Values estimated by a neural network for known or invented materials (not simulated directly).

According to ML-r2SCAN+rVV10, B24PH40NO4 in P-1 has an energy of formation of -0.3 eV/atom.
At the ML-r²SCAN level, the (0001) surface of SrHf(BO3)2 in R-3 shows a surface energy of 0.9 J/m2.